ML estimates for possibly hypothetical materials (not first-principles results):

| Crystal | Space group | Case | Theory | Remark | Result |
|---|---|---|---|---|---|
| interface between ScSb and CdSe(000-1) | - | - | ML-r2SCAN with HSE06 band edges | this method failed a lab check | electron barrier -0.04 eV |
| Th3P4-type Th3As4 | - | - | ML-r2SCAN | - | electronic permittivity by r2SCAN 20.4 |
| BaZn2N2 | Pnma | (100) surface | an ML model of the study of adsorption in HSE06 (starting from r2SCAN's structures) | - | adsorption energy of H by HSE06 -0.59 eV |
| amorphous Ni39Hf37Sc13Ti11 oxide | - | - | ML-r2SCAN with HSE06's shift | a learned potential made the glass; this method failed a lab check | estimated Tauc gap 4.30 eV |
| Bi3CoFe2Sc12 | C2/c, #15 | - | ML-r2SCAN+rVV10, quasi-harmonic to first order | - | mean linear thermal expansion at 300 K by r2SCAN 11.2 10⁻⁶/K |
| Sc2TeSe | P6_3/mmc, #194 | - | ML-r2SCAN | - | estimated band gap 0.00 eV |
| ZnLiFrPo2 | I-4m2, #119 | - | ML-r2SCAN+rVV10 | - | hole mass 0.66 m_e |
| VTe2–monolayer TiS3 interface | - | - | ML-r2SCAN+rVV10 with HSE06 band edges | this method failed a lab check | electron barrier 0.36 eV |
| ScSn5Ru6 | Immm | - | ML-r2SCAN | - | plasma frequency 4.07 eV |
| K2NpAsTe4 | P2/m | - | ML-r2SCAN+rVV10 | - | mean electron mass 0.33 electron masses |
| Ta2Ti3Mn4Nb3 | Fd-3m | - | ML-PBEsol with spin–orbit coupling | - | resistivity at 300 K 126 μΩ cm |
| Mn2CoGe | P6/mmm | neutral Ge vacancy, Ge-rich | ML-r2SCAN | - | defect formation energy 1.77 eV |
| Ag3Rb3P2 | R-3m, #166 | - | ML-r2SCAN | - | estimated band gap 1.59 eV |
| Tl(0001) on HfSiO4(101) (zircon structure) | - | - | ML-r2SCAN+rVV10 with HSE06 band edges | - | electron barrier 3.34 eV |
| C4Se | Cm | - | ML-r2SCAN+rVV10 | - | estimated band gap 0.37 eV |
| interface of InxGa1−xAs (x = 0.375) with InxGa1−xP (x = 0.25), coherently strained to (001)-oriented GaAs | - | - | ML-HSE06 with spin–orbit coupling | this method failed a lab check | hole barrier from the first layer into the second 0.53 eV |
| Ag3Si3Bi2S8 | P1, #1 | Ag on the Si site (Ag(Si)), in the growth that favours it most | ML-r2SCAN with HSE06 band edges | further charges may be stable | formation energy with Fermi level in mid gap 1.15 eV |
| Al(111) (Fm-3m)/LaFeO3(100) (Pnma) interface | - | - | ML-r2SCAN+rVV10 with HSE06 band edges | this method failed a lab check | electron barrier 1.01 eV |
| interface of In0.1875Al0.25Ga0.5625As0.375P0.625 with AlxGa1−xAs (x = 0.6875), coherently strained to (001)-oriented GaAs | - | - | ML-HSE06 with spin–orbit coupling | this method failed a lab check | hole barrier from the first layer into the second 0.00 eV |
| MoSe2(0001) (P6_3/mmc) with a TiGa3(001) (I4/mmm) overlayer | - | - | ML-r2SCAN+rVV10 | this method failed a lab check | work of separation 0.79 J/m² |
| Ba5P8 | C2/m, #12 | (10-1) surface | ML-r2SCAN+rVV10 | - | surface energy 0.62 J/m² |
| Al2HfLi2RaO7 | P2_1/c, #14 | - | ML-r2SCAN | - | estimated band gap 4.97 eV |
| Re(0001) coating on O-terminated PtCoO2(0001) | - | - | ML-r2SCAN+rVV10 | this method failed a lab check | work of separation 3.94 J/m² |
| interface of GaSb with In0.25Ga0.75As0.5625Sb0.4375, coherently strained to (110)-oriented GaSb | - | - | ML-HSE06 with spin–orbit coupling | this method failed a lab check | hole barrier from the first layer into the second 0.20 eV |
| Mn8Si7GeB16O48 | R-3, #148 | - | ML-r2SCAN+U | - | mean electron mass 3.3 electron masses |
| Rh2PdNi2 | I4mm, #107 | (107) surface | ML-BEEF-vdW, on RPBE's structures | - | adsorption energy of O by BEEF-vdW 0.23 eV |
| In0.5625Al0.0625Ga0.375As/MgSe on InP(001) | - | - | ML-HSE06 with spin–orbit coupling | this method failed a lab check | electron barrier from the first layer into the second 0.99 eV |
| CuAlS2 | I-42d | Ru on Al's site | ML-r2SCAN with HSE06 band edges | further charges may be stable | transition level above valence band (0/-1) 1.86 eV |
| tin silicon oxide glass (Si/(Sn+Si) = 0.34) | - | - | ML-r2SCAN+rVV10 | a learned potential made the glass | density 4.99 g/cm³ |
| Tb3Bi2Sb4Cl3O12 | C2/c | (001) surface, from the bulk band edges | ML-HSE06 | 4f levels left out | ionization potential 6.57 eV |
| CuBSe2 | I-42d | (110) surface | ML-r2SCAN | - | ionization potential 5.20 eV |
| amorphous Zn65Ge19Sb10Mg6 oxide | - | - | ML-r2SCAN+rVV10 | a learned potential made the glass | formation energy -1.71 eV/atom |